Surrogate-model predictions

formula & space group & system & functional & remark & result \\
\hline
θ-Al2O3 & C2/m & single La atom replacing Al paired with the Mn interstitial at nearest-neighbour distance & estimated HSE06 & - & fixed-charge binding energy (q = +3) 0.3 eV \\
wurtzite GaN & - & complex of zirconium substituting for gallium and interstitial cobalt & ML-predicted HSE06 & - & pair binding energy at total charge +1 -0.18 eV \\
MgO & Fm-3m & nearest-neighbor pair of Zr substituting for Mg and substitutional La on the Mg sublattice & ML-estimated HSE06 & - & binding energy associated with La_Mg(+1) + Zr_Mg(+2) → La_Mg–Zr_Mg(+3) -0.79 eV \\
m-ZrO2 & - & Hf on Zr's site next to W on Zr's site & surrogate HSE06 & shallow levels aren't counted & transition level above valence band (+1/0) 3.51 eV \\